At the ML-r2SCAN+U and HSE06 level, As4Ba2CrO14Se (No. 2) shows a static relative permittivity of 9.7.
At the ML-r2SCAN+U and HSE06 level, CrMn2O6Sb (No. 2) shows a static relative permittivity of 14.7.
At the ML-r2SCAN+U and HSE06 level, Na3Ga(PO4)2 (C2/c) shows a static relative permittivity of 8.8.
According to ML-r²SCAN, Ca2FeO5Rh (No. 36) has a static relative permittivity of 17.2.